tetragonal Tl2ZnF4 (I4/mmm) was studied in ML-r2SCAN+U, where its electron effective mass equals 0.5 m_e.